Rough figures, taken from calculations and perturbed at random.

Approximate r²SCAN puts the energy relative to the main interface site (in place of P, in the sixth atomic layer of InP) for a substitutional Sb impurity (As or P site) at the In0.5Al0.5As/InP(001) interface (1.43×10¹⁴/cm²) at about 0.06 eV.
Note that the approximate r²SCAN segregation energy (from the interior of GaAs) for sulfur substituted for arsenic at the interface of Al0.25Ga0.75As grown on GaAs(001) (1.56×10¹⁴/cm²) is -0.06 eV.
Result for the Si-As pair (SiC–AsC) in carbon (Fd-3m), approximate HSE06 level, binding energy (positive if they attract) (between neutral defects): about -1.73 eV.
The approximate r2SCAN+rVV10 with HSE06 band edges result for the electron barrier from the lower sheet into the upper of 1L-MoSSe/1L-PtTeS is 1.68 eV.
Evaluating the transition level above valence band (+5/+4) for the F-C pair (FO–CO) in o-hafnia (Pca21) (remark: the host may rearrange around C_O–F_O(+5); C_O–F_O(+5) may not be converged) with approximate PBE0 gives 2.92 eV.
Approximate HSE06 predicts the migration barrier (in all three dimensions) for Sn migration by the vacancy mechanism in BN (F-43m, zinc-blende, on B's site, paired with a vacancy of B, charge -2) to be 4.57 eV.
For Pt migration by the vacancy mechanism in Ru (P63/mmc, hcp, on Ru's site, paired with a vacancy of Ru), the activation energy of diffusion at the approximate r²SCAN level of theory is 4.9 eV.
